Estimates, from a fitted model

Specification: ML-estimated optical refractive index of LiFePHS<sub>5</sub>, 2.39